Approximate values from a learned model for materials that may not exist (not simulated directly):

Calculations on Ba3Al7Si16 (space group P-43n, No. 218) with ML-DFT (r2SCAN) yield an estimated band gap of 0.00 eV.
With ML-DFT (r2SCAN), we obtain for CeTh2P2N2 (space group P-3m1, No. 164) a formation energy of -1.81 eV per atom.